Within ML-DFT-r2SCAN, Ga4Si8Tc7Ni21 in No. 155 is found to have a reflectivity at 450 nm of 52.0 %.
Mg4AgZn5 in No. 123 was studied in ML-DFT-r2SCAN, where its reflectivity at 450 nm equals 81.9 %.